Properties predicted by machine learning for known or invented materials.

At the ML-r2SCAN+SOC level, VAuO3 (Imma) shows a r2SCAN gap with SOC of 0.71 eV. According to ML-r2SCAN+SOC, C22H28N2O6 (P-1) has a r2SCAN gap with SOC of 2.96 eV. According to ML-r2SCAN+SOC, CaH2At2 (C2/m) has a r2SCAN gap with SOC of 3.17 eV. At the ML-r2SCAN+SOC level, Al2SrGeO6 (C2/c) shows a r2SCAN gap with SOC of 4.25 eV. At the ML-r2SCAN+SOC level, YPSe4 (P21/c) shows a r2SCAN gap with SOC of 1.58 eV. At the ML-r2SCAN+SOC level, Ga2RbSb3As2Se11 (Pmm2) shows a r2SCAN gap with SOC of 1.32 eV. According to ML-r2SCAN+SOC, NbTi8AlCa10Si10O50 (P-1) has a r2SCAN gap with SOC of 3.35 eV. At the ML-r2SCAN+SOC level, CsSbS2O8 (C2/c) shows a r2SCAN gap with SOC of 4.52 eV. According to ML-r2SCAN+SOC, PtCaSeO6 (P312) has a r2SCAN gap with SOC of 2.47 eV. At the ML-r2SCAN+SOC level, rubidium lead trifluoride (RbPbF3) (Amm2) shows a r2SCAN gap with SOC of 3.34 eV. At the ML-r2SCAN+SOC level, Rb2TeS4 (C2/m) shows a r2SCAN gap with SOC of 1.63 eV. According to ML-r2SCAN+SOC, NbO5As (P21/c) has a r2SCAN gap with SOC of 3.63 eV. At the ML-r2SCAN+SOC level, Cs11K7Sb7Au4 (P-1) shows a r2SCAN gap with SOC of 0.59 eV. At the ML-r2SCAN+SOC level, Pb2BaCs2Se4 (C2/m) shows a r2SCAN gap with SOC of 1.14 eV. According to ML-r2SCAN+SOC, MoSnRb2S4 (Fddd) has a r2SCAN gap with SOC of 0.83 eV. According to ML-r2SCAN+SOC, ordered In0.875Ga0.125Sb (F-43m) has a r2SCAN gap with SOC of 0.00 eV. At the ML-r2SCAN+SOC level, Cu2La2SeS3 (P213) shows a r2SCAN gap with SOC of 1.67 eV. According to ML-r2SCAN+SOC, Sr3Te2S (P-3m1) has a r2SCAN gap with SOC of 1.78 eV. At the ML-r2SCAN+SOC level, TlAg2I3 (Immm) shows a r2SCAN gap with SOC of 1.97 eV. According to ML-r2SCAN+SOC, Na3Tm2P12Au3 (R-3m) (remark: 4f levels left out) has a r2SCAN gap with SOC of 0.65 eV. At the ML-r2SCAN+SOC level, GaTlRb2O4 (I-4) shows a r2SCAN gap with SOC of 1.91 eV. According to ML-r2SCAN+SOC, CsBrAsO3F (P63mc) has a r2SCAN gap with SOC of 3.52 eV. At the ML-r2SCAN+SOC level, C7H18Sb2 (Cmc21) shows a r2SCAN gap with SOC of 2.91 eV. At the ML-r2SCAN+SOC level, CoH18C24N2Cl3 (P-1) shows a r2SCAN gap with SOC of 1.56 eV. At the ML-r2SCAN+SOC level, C11H16Cl2N2O2Ca (P-1) shows a r2SCAN gap with SOC of 3.57 eV. According to ML-r2SCAN+SOC, InCsSiO4 (Pna21) has a r2SCAN gap with SOC of 3.63 eV. At the ML-r2SCAN+SOC level, InScLi2Se4 (I-4) shows a r2SCAN gap with SOC of 2.68 eV. At the ML-r2SCAN+SOC level, ZrHPoCl (R3m) shows a r2SCAN gap with SOC of 0.98 eV. At the ML-r2SCAN+SOC level, C24H28Ta4Ca14 (P1) shows a r2SCAN gap with SOC of 1.42 eV. At the ML-r2SCAN+SOC level, K8Mg2UAs2S14 (C2/m) shows a r2SCAN gap with SOC of 1.19 eV. According to ML-r2SCAN+SOC, In3AsS3 (P21/m) has a r2SCAN gap with SOC of 0.60 eV. According to ML-r2SCAN+SOC, K2Te3 (Cmc21) has a r2SCAN gap with SOC of 0.60 eV.